# Learned estimates of DFT results for known or invented materials (not calculations)

HfMnC<sub>2</sub> (I4<sub>1</sub>/amd) | ML-DFT (r2SCAN) | C11 500 GPa
Nb<sub>3</sub>CsLiCl<sub>9</sub> (P-1) | ML-DFT (r2SCAN) | C11 44 GPa
Y3ZnRhIr2In2 (Amm2) | ML-DFT (r2SCAN) | C11 141 GPa
Hf<sub>2</sub>Ni<sub>2</sub>BaO<sub>7</sub> (P-1) | ML-r²SCAN+U | C11 260 GPa
InMo<sub>2</sub>Ti<sub>3</sub> (P4/mmm) | ML-DFT (r2SCAN) | C11 229 GPa
Zn<sub>2</sub>Cu<sub>2</sub>La<sub>3</sub>N<sub>4</sub> (P-3m1) | ML-DFT (r2SCAN) | C11 208 GPa
Zr4Ag2N2S (C2/m) | ML-r²SCAN+rVV10 | C11 232 GPa
Ru<sub>4</sub>Sr<sub>3</sub>Ge<sub>4</sub> (Immm) | ML-DFT (r2SCAN) | C11 145 GPa